(010)-oriented BeW5 surface (Cmmm); an ML model of the study of adsorption in HSE06+D4 (starting from r2SCAN's structures); adsorption energy of S by HSE06+D4: -3.4 eV
Pd5SnAs (P4/mmm), (111) surface; ML-RPBE; adsorption energy of O by RPBE: 1.3 eV
(001)-oriented Rh6MnV surface (P4/mmm); ML-RPBE; adsorption energy of Cl by RPBE: -1.2 eV
SrPtGe3 (I4mm), (100) surface; an ML model of the study of adsorption in HSE06 (starting from r2SCAN's structures); adsorption energy of H by HSE06: -0.2 eV
(10-14)-oriented Sc8CTe3S3 surface (R-3m); ML-RPBE; adsorption energy of N by RPBE: -2.0 eV
(110)-oriented In9Ni4Nd11 surface (Cmmm); ML-RPBE; adsorption energy of S by RPBE: -2.8 eV
(0001)-oriented Ni8AsTe7 surface (R3m); an ML model of the study of adsorption in HSE06+D4 (starting from r2SCAN's structures); adsorption energy of Cl by HSE06+D4: 0.2 eV
(11-1)-oriented SnIn4Mg3 surface (C2/m); ML-RPBE; adsorption energy of C by RPBE: 3.8 eV
Cr3OsSb8 (C2/m), (20-1) surface; ML-RPBE; adsorption energy of C by RPBE: 3.2 eV
LiCu5Ta2Te8 (P-4m2), (201) surface; ML-r2SCAN; adsorption energy of HCOO by r2SCAN: -1.7 eV
(010)-oriented Y5As4Se surface (Immm); an ML model of the study of adsorption in HSE06 (starting from r2SCAN's structures); adsorption energy of S by HSE06: -0.9 eV
(0001)-oriented Pd3NiAl8Be3Y surface (R3); ML-r2SCAN; adsorption energy of O by r2SCAN: -2.2 eV
(101)-oriented Ac5GeTe4 surface (I4/m); ML-RPBE; adsorption energy of H by RPBE: -0.2 eV
Fe5Co24 (P-1), (1-10) surface; ML-RPBE; adsorption energy of H by RPBE: -0.5 eV
(001)-oriented Ni5Ho2N4 surface (C2/m); ML-r2SCAN; adsorption energy of CO by r2SCAN: -1.7 eV
(001)-oriented Ta7BaO9 surface (P4/mmm); ML-RPBE; adsorption energy of H by RPBE: -0.2 eV
Rh5As2 (Cmcm), (010) surface; ML-RPBE; adsorption energy of CO by RPBE: -1.6 eV
(100)-oriented RuSc3 surface (Immm); ML-r2SCAN; adsorption energy of H by r2SCAN: -1.1 eV
(102)-oriented Pt4PdCa5 surface (P4/mmm); an ML model of the study of adsorption in HSE06+D4 (starting from r2SCAN's structures); adsorption energy of H by HSE06+D4: -0.8 eV
Hf7InGaNi7Pd8 (P-62m), (10-10) surface; ML-RPBE; adsorption energy of O by RPBE: -1.7 eV
(100)-oriented Hf3Si surface (P42/n); ML-RPBE; adsorption energy of C by RPBE: 0.6 eV
Tb2Pd2Sn (P4/mbm), (201) surface; ML-RPBE; adsorption energy of C by RPBE: 3.1 eV
La3AlTe6 (Pnnm), (010) surface; an ML model of the study of adsorption in HSE06+D4 (starting from r2SCAN+rVV10's structures); adsorption energy of O by HSE06+D4: -0.8 eV
BeThN2 (P21), (010) surface; an ML model of the study of adsorption in HSE06+D4 (starting from r2SCAN's structures); adsorption energy of OH by HSE06+D4: -0.8 eV
(001)-oriented Pt6NiTa surface (Fmmm); ML-RPBE; adsorption energy of H by RPBE: -0.4 eV
(131)-oriented Zr5P6 surface (C2/m); an ML model of the study of adsorption in HSE06+D4 (starting from r2SCAN's structures); adsorption energy of O by HSE06+D4: -0.5 eV
Li3AlSiO5 (Pna21), (010) surface; an ML model of the study of adsorption in HSE06+D4 (starting from r2SCAN's structures); adsorption energy of F by HSE06+D4: 1.2 eV
(210)-oriented IrNbAs surface (Pnma); ML-r2SCAN; adsorption energy of O by r2SCAN: -1.0 eV
(010)-oriented Al6Pt5 surface (Immm); ML-r2SCAN; adsorption energy of N by r2SCAN: 0.0 eV
(001)-oriented PFeIr surface (Imma); ML-r2SCAN; adsorption energy of N by r2SCAN: -0.3 eV
(0001)-oriented La3Ba5S8 surface (R-3m); ML-RPBE; adsorption energy of CO by RPBE: -0.7 eV
(001)-oriented Ni24Co14Mn5Hf4 surface (I-4m2); ML-RPBE; adsorption energy of CO by RPBE: -1.5 eV